Predictions of a model fitted to DFT for possibly hypothetical materials.

1. EuCo (space group Pnma), (101) surface plane: ML-r²SCAN half the trace of the surface stress tensor (tensile positive) 0.77 N/m
2. CaZnAsAuF₄ (space group P1), (001) surface plane: ML-r²SCAN half the trace of the surface stress tensor (tensile positive) 0.08 N/m
3. Pt3Ga7 (space group Im-3m), (111) surface: ML-r²SCAN half the trace of the surface stress tensor (tensile positive) 0.01 N/m
4. TeOS (space group P4/nmm), (001) surface plane: ML-r²SCAN half the trace of the surface stress tensor (tensile positive) 0.51 N/m
5. CuGe₃S₄ (space group P1̄), (001) surface plane: ML-r²SCAN half the trace of the surface stress tensor (tensile positive) 0.09 N/m
6. Ni2CrSb (space group Fm-3m), (110) surface: ML-r²SCAN half the trace of the surface stress tensor (tensile positive) 3.11 N/m
7. Ca₂Zr₄Ni₇Sn₂ (space group P4/mbm), (110) surface plane: ML-r²SCAN half the trace of the surface stress tensor (tensile positive) 1.71 N/m
8. BeGa₂GeAs₄ (space group I4̄2m), (110) surface plane: ML-r2SCAN+rVV10 half the trace of the surface stress tensor (tensile positive) 0.62 N/m